Properties predicted by machine learning for known or invented materials.

ZnInTi3 [Pm-3m], (111) surface | ML-DFT (r2SCAN) | electron work function 4.30 eV
Zn2CoSc8 [C2/m], one zinc and one cobalt atom with their lattice sites swapped, charge: 0 | ML-DFT (r2SCAN) | formation energy of a close antisite pair 0.09 eV